Machine-learning estimates, not calculations

1. Ta$_2$B(101) [I4/mcm] on LaGaO$_3$(100) [Pnma]: ML-estimated r2SCAN+rVV10 (remark: this method failed a lab check: work of separation) work of separation 3.02 J/m²
2. P-6m2 MoC(10-10) on Fd-3m YPt2(110): ML-estimated r2SCAN+rVV10 work of separation 3.67 J/m²
3. Fm-3m Cu(111) on P-421c Pd4Se(110): ML-estimated r2SCAN+rVV10 work of separation 3.28 J/m²
4. Fm-3m Ca(100) on Pm-3m ScRh3(100): ML-estimated r2SCAN+rVV10 work of separation 3.08 J/m²
5. BaSO$_4$(100)–CoAl(110) interface: ML-estimated r2SCAN+rVV10 (remark: this method failed a lab check: a work of adhesion's change between two substrates) work of separation 0.5 J/m²
6. Ti$_2$O(0001) [P$\bar{3}$m1] on SrBiO$_3$(011) [P2$_1$/c]: ML-estimated r2SCAN+rVV10 (remark: this method failed a lab check: work of separation) work of separation 5.25 J/m²
7. In(001) [I4/mmm] on Cu$_3$VS$_4$(110) [P$\bar{4}$3m]: ML-estimated r2SCAN+rVV10 (remark: this method failed a lab check: work of separation) work of separation 0.93 J/m²
8. V$_3$B$_4$(001) [Immm] on Bi$_4$Se$_3$(0001) [R$\bar{3}$m]: ML-estimated r2SCAN+rVV10 work of separation 2.28 J/m²
9. WSi$_2$(110) [I4/mmm] on Li$_2$S(111) [Fm$\bar{3}$m]: ML-estimated r2SCAN+rVV10 (remark: this method failed a lab check: work of separation) work of separation 0.69 J/m²
10. Ba$_2$OTe(001) [P4/nmm] on Bi$_2$Te$_2$Se(0001) [R$\bar{3}$m]: ML-estimated r2SCAN+rVV10 work of separation 0.33 J/m²
11. ScAl$_3$(100) [Pm$\bar{3}$m] on SrPd$_2$(100) [Fd$\bar{3}$m]: ML-estimated r2SCAN+rVV10 work of separation 3.28 J/m²
12. TiRu(100) [Pm$\bar{3}$m] on LaZn(110) [Pm$\bar{3}$m]: ML-estimated r2SCAN+rVV10 work of separation 3.92 J/m²
13. Au(110) [Fm$\bar{3}$m] on InGaO$_3$(10$\bar{1}$2) [P6$_3$/mmc]: ML-estimated r2SCAN+rVV10 (remark: this method failed a lab check: work of separation) work of separation 1.15 J/m²
14. AgAlTe$_2$(110) [I$\bar{4}$2d] on CuBSe$_2$(110) [I$\bar{4}$2d]: ML-estimated r2SCAN+rVV10 work of separation 0.33 J/m²
15. LaMg$_2$(100) [Fd$\bar{3}$m] on MoSi$_2$(001) [I4/mmm]: ML-estimated r2SCAN+rVV10 work of separation 2.85 J/m²
16. Fd-3m MgAl2O4(110) on Fm-3m NaBr(110): ML-estimated r2SCAN+rVV10 work of separation 0.74 J/m²
17. Hf(0001) [P6$_3$/mmc] on Nb$_3$B$_2$(111) [P4/mbm]: ML-estimated r2SCAN+rVV10 work of separation 4.66 J/m²
18. AgI(110) [F$\bar{4}$3m] on LaInO$_3$(100) [Pnma]: ML-estimated r2SCAN+rVV10 work of separation 0.5 J/m²
19. P4/nmm PaAs2(001) on Pm-3m CsPbBr3(100): ML-estimated r2SCAN+rVV10 (remark: this method failed a lab check: work of separation) work of separation 0.92 J/m²
20. Au(111) [Fm$\bar{3}$m] on Ag$_2$F(10$\bar{1}$0) [P$\bar{3}$m1]: ML-estimated r2SCAN+rVV10 work of separation 1.45 J/m²
21. Li$_2$O(111) [Fm$\bar{3}$m] on BaO(100) [Fm$\bar{3}$m]: ML-estimated r2SCAN+rVV10 work of separation 0.68 J/m²
22. SrMg$_2$N$_2$(0001) [P$\bar{3}$m1] on Sb$_2$TeSe$_2$(0001) [R3m]: ML-estimated r2SCAN+rVV10 work of separation 0.48 J/m²
23. P63/mmc Sr(0001) on P-3m1 CaI2(0001): ML-estimated r2SCAN+rVV10 (remark: this method failed a lab check: work of separation) work of separation 0.26 J/m²
24. Sc$_4$C$_3$(110) [I$\bar{4}$3d] on Ag$_3$PO$_4$(110) [P$\bar{4}$3n]: ML-estimated r2SCAN+rVV10 work of separation 3.21 J/m²